A fitted model's guesses (not simulated directly).

Compound, Functional, Work function of the film minus that of the substrate [eV]
P4/nmm CuMnAs(001) covered by Cmc21 WP2(010), ML-r2SCAN+rVV10, 0.39
Pnnm PtGe2(010) covered by Fm-3m ScSe(100), ML-r2SCAN+rVV10, -1.66